Crystal & Space group & System & Functional & Remark & Result \\
\hline
Al6ZrGeF & No. 198 & - & ML-r²SCAN & - & elastic shear modulus 41.5 GPa \\
SrCuSF & P4/nmm & interstitial F, in the growth that favours it most & ML-r²SCAN with HSE06 band edges & further charges may be stable & energy of defect formation with the Fermi level at the gap centre 1.34 eV \\
Mo6AcSe8 & No. 148 & - & ML-r²SCAN & - & B_0 74 GPa \\
NiHgInTe3 & P2221 & - & ML-HSE06 & - & heat of formation -0.32 eV atom⁻¹ \\
(20-1)-oriented Co3Y5B2O15 surface & No. 2 & from the bulk band edges & ML-r²SCAN+U & - & valence band maximum below the vacuum level 6.26 eV \\
TiSb contact to c-BN(001) & - & - & ML-r²SCAN with HSE06 band edges & this method failed a lab check & electron Schottky barrier 2.97 eV \\
film of cubic LaNi2(111) on rhombohedral Fe2O3(0001) & - & - & ML-r²SCAN+rVV10 with HSE06 band edges & this method failed a lab check & electron Schottky barrier 0.99 eV \\
Rh6BiSn2Sc9Cs3 & No. 107 & Cs–Rh antisite pair, charge: 0 & ML-r²SCAN & - & formation energy of a close antisite pair 3.67 eV \\
Nb2GaN & P63/mmc & neutral Nb vacancy, Nb-rich & ML-r²SCAN & - & ΔE_f 1.83 eV \\
(131)-oriented Bi3Ca2Sr2 surface & No. 12 & - & ML-r²SCAN+rVV10 & - & E_surf 0.58 J m⁻² \\
(100)-oriented Bi2GaMnLaAtO7 surface & No. 123 & from the bulk band edges & ML-r²SCAN & - & valence band maximum below the vacuum level 4.54 eV \\
a-Si21.1B7.3Ti6.2O65.5 & - & - & ML-r²SCAN with HSE06's shift & a learned potential made the glass; this method failed a lab check & estimated optical gap E_opt from Tauc extrapolation 5.01 eV \\
CeZnF6 & No. 148 & - & ML-r²SCAN & - & electron effective mass m* 48 m_0 \\
Nb2Ti4C5 & No. 12 & - & ML-r²SCAN, quasi-harmonic to first order & - & average linear CTE at 300 K (r2SCAN) 5.3 10⁻⁶/K \\
TaRbO3 & No. 194 & Ta monovacancy & ML-r²SCAN with HSE06 band edges & further charges may be stable & acceptor ionization energy (0/−) 1.45 eV \\
RbCsSiSb2 & No. 62 & - & ML-r²SCAN+rVV10 & - & B_0 15.1 GPa \\